Approximate values from a learned model for known or invented materials

When C16H20NiO10 [P-1, #2] is calculated with ML-r2SCAN+rVV10, the CBM effective mass is 7.7 mₑ.
When the Mg2Co3MnZn2(211) surface [Pn-3m, #224] is calculated with ML-r2SCAN, the surface energy per unit area is 1.50 J/m2.
When PtSc6Ga2O8 [I-42d] is calculated with ML-HSE06, the ε_inf is 7.16.
We ran ML-r2SCAN on the (131) surface of HfO5Fe4 [C2/m] and found that its E_vac − EF is 3.39 eV.